Learned estimates of DFT results for real and hypothetical materials (not calculations):

ML-r2SCAN run on AgMg₂AlTe₄ (Pmn2₁) finished: vibrational free energy (298 K) = -43 meV/atom
ML-r2SCAN run on Al3GaNiRh7 (P63/mcm) finished: interband ε2 (1 eV) = 47
ML-r2SCAN run on Ti₆TlSb (Amm2) finished: volume = 18 Å³/atom
ML-r2SCAN run on Hf₄GeC₂ (Cmcm) finished: permittivity at 633 nm (ε1) = 5
ML-r2SCAN run on MoCo₅Mg₂ (I4/mmm) finished: spin polarisation of current = 33 %
ML-r2SCAN run on Pb2Fe3Sb (R-3m) finished: log moment slope with log volume = 0.7
ML-r2SCAN run on Y₃Ru₂Zn₃ (Cmcm) finished: states at the Fermi level = 0.57 per eV per atom
ML-r2SCAN+rVV10 run on ZrHTeI (R3m) finished: vibrational free energy (298 K) = 11 meV/atom
ML-r2SCAN run on AsIrO₄ (C2/c) finished: vibrational free energy (1000 K) = -191 meV/atom
ML-r2SCAN+rVV10 run on U₂Mn₃PtCl₁₈ (C2/c) finished: distance to the next valence band of its spin = 0.01 eV
ML-r2SCAN run on Ca₃ZrAg₃ (C2/m) finished: interband ε2 (1.5 eV) = 19
ML-r2SCAN+U run on Sb2V4O9 (C2/c) finished: lead of parallel spins over the best other order = -11 meV per magnetic atom
ML-r2SCAN+rVV10 run on BiOI (P4/nmm) finished: highest longitudinal phonon frequency at gamma = 502 cm-1
ML-r2SCAN run on YMn3C (P-3m1) finished: bulk over shear modulus = 1.3
ML-r2SCAN run on CoRhIr (P3m1) finished: sunlight absorbed by an opaque piece = 22 %
ML-PBEsol run on Cu₂MnIn (R3̄) finished: lead of parallel spins over the best other order = 20 meV per magnetic atom